Estimates, from a fitted model

Columns: ML-estimated formation enthalpy [eV per atom]; ML-estimated atomic volume [Å³]; ML-estimated maximum zone-centre phonon frequency [cm^-1]; ML-estimated modulus of compression [GPa]; ML-estimated thermal conductivity [W/(m K)]
SrRu is 0.12 29.3 250 41.6 20.8
VTi2 is -0.01 16.26 280 114 15.0
Mn2SiO5 is -2.44 10.65 1000 132 4.16
AgSF5 is -1.54 14.86 760 14.7 0.464
LiEuO2 is -2.95 12.55 540 106 4.83
platinous bromide is -0.32 27.1 250 18.6 3.78
Tl4Zr3S15 is -0.91 24.4 450 31.9 1.09
Al7O10 (space group R32) is -3.48 8.48 760 253 29.2
Rb3TbI6 is -1.68 47.9 150 10.5 0.51
CaRbSe2 is -1.63 31.2 230 31.1 1.89
Ru0.7Cr0.3O2 is -1.38 10.22 750 249 13.6
Li2MoCl6 is -1.54 21.4 400 20.7 1.81
SnSb2 is -0.07 29.0 140 43.7 14.5
K3SnF5 is -2.76 18.72 390 24.2 1.14
Eu3PI3 is -1.77 37.1 190 23.5 0.89
ErMg3 is -0.10 24.1 240 45.2 43.7